ML-DFT (r2SCAN) predicts that a (331)-oriented surface of NaCl (sodium chloride) (space group Fm-3m) (from the bulk band edges) has an ionization energy of 7.10 eV.

ML-r2SCAN+rVV10 predicts that a (011)-oriented surface of K2S2SeTi (space group Cmcm) (from the bulk band edges) has an ionization energy of 4.82 eV.

ML-DFT (r2SCAN) predicts that a (10-11)-oriented surface of F4La2Te (space group R-3m) (from the bulk band edges) has an ionization energy of 4.79 eV.

ML-r2SCAN+U gives the (010) surface of Cu2Si(P2O7)2 (space group C2/c) (from the bulk band edges) an ionization energy of 8.48 eV.